Rough figures, taken from calculations and perturbed at random.

Entry for the Al0.9375Ga0.0625Sb–InAs heterointerface on Al0.9375Ga0.0625Sb(001): approximate HSE06 with spin–orbit coupling E_c(InAs) - E_c(Al0.9375Ga0.0625Sb) = about -1.35 eV.
For reference, the approximate HSE06 with spin–orbit coupling E_c(Al0.75Ga0.25As) - E_c(GaAs0.9375Sb0.0625) for the GaAs0.9375Sb0.0625–Al0.75Ga0.25As heterointerface on GaAs(001) is 0.12 eV.
Result for the Hg0.0625Mg0.9375S–Si0.09375Ge0.90625 heterointerface on Ge(110) (remark: this method failed a lab check: barrier for electrons), approximate HSE06 with spin–orbit coupling level, E_c(Si0.09375Ge0.90625) - E_c(Hg0.0625Mg0.9375S): -0.03 eV.
What does approximate dielectric-dependent hybrid with spin–orbit coupling give for the E_c(β-Al0.75In0.25GaO3) - E_c(β-Ga2O3) of the β-Ga2O3–β-Al0.75In0.25GaO3 heterointerface on β-Al1.25In0.5Ga0.25O3(−201)? 0.4 eV.
The table lists the approximate HSE06 with spin–orbit coupling E_c(In0.0625Al0.5625Ga0.375As0.75P0.25) - E_c(AlAs0.5625P0.4375) for the AlAs0.5625P0.4375–In0.0625Al0.5625Ga0.375As0.75P0.25 heterointerface on GaP0.9375Sb0.0625(001) as about 0.33 eV.
Approximate HSE06 with spin–orbit coupling puts the E_c(ZnSe0.8125Te0.1875) - E_c(In0.25Ga0.75P) for the In0.25Ga0.75P–ZnSe0.8125Te0.1875 heterointerface on Ge(110) (remark: this method failed a lab check: barrier for electrons) at 0.01 eV.
The approximate HSE06 with spin–orbit coupling functional places the E_c(In0.4375Al0.5625P) - E_c(MgS0.9375Se0.0625) for MgS0.9375Se0.0625/In0.4375Al0.5625P on GaAs(110) (remark: this method failed a lab check: barrier for electrons) at about -0.49 eV.
In the approximate HSE06 with spin–orbit coupling description of the In0.1875Al0.25Ga0.5625N–GaN heterointerface on GaN(0001), the E_c(GaN) - E_c(In0.1875Al0.25Ga0.5625N) is about 0.04 eV.
For the LaScO3–PbHfO3 heterointerface on BiLuO3(001) (remark: this method failed a lab check: barrier for electrons), the approximate dielectric-dependent hybrid with spin–orbit coupling E_c(PbHfO3) - E_c(LaScO3) is -2.15 eV.
When the LaScO3–K0.5Na0.5NbO3 heterointerface on CaZrO3(001) (remark: this method failed a lab check: barrier for electrons) is treated with approximate dielectric-dependent hybrid with spin–orbit coupling, the E_c(K0.5Na0.5NbO3) - E_c(LaScO3) is about -3.07 eV.
What does approximate HSE06 with spin–orbit coupling give for the E_c(GaAs0.75Sb0.25) - E_c(Al0.75Ga0.25As0.375Sb0.625) of the Al0.75Ga0.25As0.375Sb0.625–GaAs0.75Sb0.25 heterointerface on InP(001)? about -0.78 eV.
For the InP–In0.6875Al0.3125As0.6875P0.3125 heterointerface on InP(001), the approximate HSE06 with spin–orbit coupling E_c(In0.6875Al0.3125As0.6875P0.3125) - E_c(InP) is about 0.31 eV.
Question: For the Al0.0625Ga0.9375As–In0.125Al0.875As heterointerface on GaAs(001), what is the E_c(In0.125Al0.875As) - E_c(Al0.0625Ga0.9375As) in approximate HSE06 with spin–orbit coupling? Answer: 0.15 eV.
The approximate HSE06 with spin–orbit coupling number for the E_c(Si0.25Ge0.75) - E_c(Si0.78125Ge0.21875) of the Si0.78125Ge0.21875–Si0.25Ge0.75 heterointerface on Si0.5Ge0.5(001) is 0.3 eV.
Turning to the AlAs0.0625P0.1875Sb0.75–ZnTe heterointerface on GaSb(110) (remark: this method failed a lab check: barrier for electrons), the approximate HSE06 with spin–orbit coupling E_c(ZnTe) - E_c(AlAs0.0625P0.1875Sb0.75) amounts to 0.2 eV.
Checked the approximate HSE06 with spin–orbit coupling E_c(InAs) - E_c(AlSb) for the AlSb–InAs heterointerface on InAs(110) and got -1.40 eV.
Going by approximate HSE06 with spin–orbit coupling, the E_c(InAs) - E_c(Al0.0625Ga0.9375As0.0625Sb0.9375) for the Al0.0625Ga0.9375As0.0625Sb0.9375–InAs heterointerface on AlAs0.3125Sb0.6875(001) should be -1.01 eV.
[approximate dielectric-dependent hybrid with spin–orbit coupling] The E_c(LaInO3) - E_c(La0.5Bi0.5ScO3) for La0.5Bi0.5ScO3/LaInO3 on LaInO3(001) (remark: this method failed a lab check: barrier for electrons) is about 0.25 eV.
